{"compound": "Co₃PdC₄", "space_group": "C2/m", "method": "ML-r²SCAN, from the Fermi surface", "mean free-carrier plasma frequency ω_pl [eV]": 3.33}
{"compound": "Sc₂MgMn₅B₂", "space_group": "P4/mbm", "method": "ML-r2SCAN", "intraband plasma frequency [eV]": 2.91}